Estimates, from a fitted model

Columns: ML-estimated formation enthalpy [eV atom⁻¹]; ML-estimated Young's modulus [GPa]; ML-estimated volume modulus [GPa]; ML-estimated average atomic volume [Å³]
Li2P4S11: -0.51, 20.3, 14.1, 22.9
LiFeF4: -2.77, 85, 61, 11.06
KCa4(GaN2)3: -0.87, 156, 101, 14.53
terbium diselenide (TbSe2): -1.75, 97, 80, 22.8
Nb2.7Zn10.3 [#166]: -0.20, 179, 116, 15.14
Cs9NiBi6I2Cl27: -1.54, 20.0, 15.2, 33.6
CaH4I2Se2 [Pbcn]: -0.64, 15.3, 13.2, 24.3
arsenic monoxide (AsO): -1.04, 27.1, 15.5, 17.43
ScSi5: -0.21, 152, 99, 17.83
Al0.05AsB0.95: -0.15, 257, 137, 14.13
InCuS: -0.40, 71, 56, 19.44
Ga2(SO4)3(H2O)9: -1.34, 37.1, 29.0, 9.20
ZrMoC: -0.63, 269, 216, 13.99
OsCl4: -0.57, 21.5, 14.0, 24.5
Hf0.96Zr0.04C0.97: -1.09, 443, 242, 12.80
NbSnF7: -2.89, 43.8, 30.5, 14.13